Estimates for ideal, clean interfaces

crystal; method; work of separation [J/m²]
P-421m BaS3(100) on R-3m KYS2(0001); ML-r2SCAN+rVV10; 0.46